Neural-network predictions for real and hypothetical materials (not calculations):

Crystal & Space group & Method & Interband imaginary permittivity ε″ at 1.5 eV \\
\hline
Sc2Cr3Si & R-3m & ML-r2SCAN & 25.4 \\
Cu2Er2Sr & I4/mmm & ML-r2SCAN & 17.6 \\
Cu4Mg4Y3 & Immm & ML-r2SCAN & 19.1 \\
AgCa4Ru3 & P4/mmm & ML-r2SCAN & 17.8 \\
Mg2Ti3Mn3 & P63/mcm & ML-r2SCAN & 28.2 \\
AgIr2RuSc10Zn5 & P2/m & ML-r2SCAN & 15.7 \\
Ca3Ga9Ru2 & Immm & ML-r2SCAN & 24.7 \\
MgSc3 & Pm-3m & ML-r2SCAN & 21.4 \\
S2Sc7Te2 & Pbcn & ML-r2SCAN & 19.5 \\
TaNb6V & Pbam & ML-r2SCAN & 23.9 \\
GeLa5Rh38SiY5 & I4mm & ML-r2SCAN & 38.3 \\
Li2La3Tb6Sn5Pt3 & R32 & ML-r2SCAN & 20.5 \\